Estimates, from a fitted model

# ML-estimated Debye temperature [K]; ML-estimated Young's modulus [GPa]
ScPd2Si 297 125
Te15Pd17 210 69
PtFeCl7 177 26.9
NaP3F16 237 17.0
Zr3Pt7 275 209
Ta4Pt3Se16 190 59
Mn5CoGe3 381 156
GdZn2Ru4Xe 261 139
Ba2Al3Sb2Pt3 239 96
ZrSbPd2 (space group Fm-3m) 200 96
TaMnSi 419 290
CeV 176 48.9
CaMg 324 37.0
CoCuS2 333 94
Zn2Ag3SbS6 231 50.1
Te2Zn 210 58
Mn3Pb0.0728In0.8372C 375 173
Cu2Zn0.47Cd0.53SnS4 285 71
Ti3Al3Ni6Au 330 151
Ba0.92Ni4Sb7.33Sn4.67 264 111
Ta3Zn2Pd2 303 212
SrPdP 279 96
MgCrFeAs2 297 108
Be3Al2Sn6O18 587 246
MgAs 323 76
EuSBr 196 46.9
Bi2LaN2 183 67
LuCoAl 303 128
Dy4NiSb 207 76
LaIr3As 241 177
Mo4Ho2Al3C3 427 234
Au3RbS3 122 23.1